# Approximate values from a learned model for possibly hypothetical materials (not first-principles results)

ML-r2SCAN shifted to the HSE06 gap run on monoclinic Ca2YBiO6 (space group P21/c, no. 14) finished: refractive index at long wavelengths = 1.99
ML-r2SCAN shifted to the HSE06 gap+SOC run on orthorhombic HfNAt (space group Pmmn, no. 59) finished: refractive index at long wavelengths = 2.59
ML-r2SCAN+U shifted to the HSE06 gap run on Ba2In3HP6O22 (space group P-1) finished: refractive index at long wavelengths = 1.66
ML-r2SCAN+rVV10 shifted to the HSE06 gap run on orthorhombic S4H4AgF4N2NbO (space group Cmce, no. 64) finished: refractive index at long wavelengths = 1.94